Learned estimates of DFT results for real and hypothetical materials (not first-principles results).

Nb6Si5 [Ibam] was studied in ML-r²SCAN, quasi-harmonic to first order, where its mean linear thermal expansion at 300 K by r2SCAN equals 6.9 10⁻⁶/K.